crystal; functional; remark; interfacial work of separation [J/m²]
tetragonal CuAl2 (101) on a tetragonal NbP (001) substrate, lattice match 4; ML-r²SCAN+rVV10; this method failed a lab check; 3.7
fcc Cu (100) on a fcc Cu (100) substrate, lattice match 2; ML-r²SCAN+rVV10; this method failed a lab check; 3.5
Cc BiScO3(010) on R-3c AlF3(01-12); ML-r²SCAN+rVV10; this method failed a lab check; 1.5
orthorhombic BaPd (010) on a chalcopyrite AgAlTe2 (110) substrate; ML-r²SCAN+rVV10; this method failed a lab check; 1.0
tetragonal TiGa3 (101) on a trigonal BaMg2Bi2 (10-11) substrate, lattice match 4; ML-r²SCAN+rVV10; this method failed a lab check; 1.1
tetragonal TaMoN (001) on a cubic ErNiSb (110) substrate, lattice match 2; ML-r²SCAN+rVV10; this method failed a lab check; 1.6
orthorhombic Zn2SnO4 (100) [spinel (110)] on a cubic AlP (110) substrate; ML-r²SCAN+rVV10; this method failed a lab check; 1.9
B2 NdZn (110) on an orthorhombic PbCl2 (001) substrate; ML-r²SCAN+rVV10; this method failed a lab check; 1.3
P63/mmc Ti2AlN(0001) on I41/a SrMoO4(001); ML-r²SCAN+rVV10; this method failed a lab check; 3.0
B2 YbIn (100) on an orthorhombic MoO3 (100) substrate; ML-r²SCAN+rVV10; this method failed a lab check; 4.3
rhombohedral Bi3Se4 (0001) on a hexagonal MoTe2 (0001) substrate; ML-r²SCAN+rVV10; this method failed a lab check; 0.3
Cmcm ZrSi2(010) on Fd-3m Ge(110), fit 2; ML-r²SCAN+rVV10; this method failed a lab check; 2.4
rhombohedral LiCoO2 (10-14) on a 2H delafossite AgAlO2 (10-10) substrate, lattice match 2; ML-r²SCAN+rVV10; this method failed a lab check; 0.9
orthorhombic Ba2ZnBi2 (011) on a tetragonal Ca4Sb2O (001) substrate; ML-r²SCAN+rVV10; this method failed a lab check; 0.7
I41md NbP(103) on R-3m LiPb(11-20); ML-r²SCAN+rVV10; this method failed a lab check; 1.4
FeB-type TiB (001) on a tetragonal PbTiO3 (210) substrate; ML-r²SCAN+rVV10; this method failed a lab check; 3.0
Pm-3m FeCo(110) on Fm-3m Cu(110), fit 2; ML-r²SCAN+rVV10; this method failed a lab check; 3.7
hexagonal NbB2 (10-11) on a C54 RuAl2 (111) substrate; ML-r²SCAN+rVV10; this method failed a lab check; 2.7
orthorhombic ZrSi (001) on a tetragonal BaAu2O4 (112) substrate; ML-r²SCAN+rVV10; this method failed a lab check; 4.9
trigonal AgScSe2 (0001) on a cubic TaN (100) substrate, lattice match 2; ML-r²SCAN+rVV10; this method failed a lab check; 1.1
cubic TiC (100) on a tetragonal Ta5Ge3 (110) substrate; ML-r²SCAN+rVV10; this method failed a lab check; 3.4
hexagonal LaZn5 (0001) on a tetragonal Bi2OS2 (001) substrate; ML-r²SCAN+rVV10; this method failed a lab check; 1.3
P-3m1 MgBr2(0001) on Pnma SrGd2O4(001); ML-r²SCAN+rVV10; this method failed a lab check; 0.3
rhombohedral CdCl2 (0001) on a monoclinic Lu2WO6 (101) substrate; ML-r²SCAN+rVV10; this method failed a lab check; 0.4
cubic CaS (100) on a tetragonal PbF4 (001) substrate; ML-r²SCAN+rVV10; this method failed a lab check; 1.3
monoclinic As2Se3 (010) on a rhombohedral Sb2Te3 (0001) substrate; ML-r²SCAN+rVV10; this method failed a lab check; 0.3
P63/mmc Hf3Al3C5(0001) on C2/m As2Te3(001); ML-r²SCAN+rVV10; this method failed a lab check; 2.0
NaCl-type NdN (100) on a tetragonal InGaAs2 (100) [zincblende (110)] substrate; ML-r²SCAN+rVV10; this method failed a lab check; 0.8
P-3m1 Sm2O2S(0001) on P21/m HfSe3(001); ML-r²SCAN+rVV10; this method failed a lab check; 0.4
hexagonal Ti (10-10) on a tetragonal CoPt (100) substrate; ML-r²SCAN+rVV10; this method failed a lab check; 6.0
Fm-3m HfB12(111) on R-3c Al2O3(0001); ML-r²SCAN+rVV10; this method failed a lab check; 1.8
delafossite PtCoO2 (0001) on a monoclinic Ta6S (001) substrate; ML-r²SCAN+rVV10; this method failed a lab check; 6.8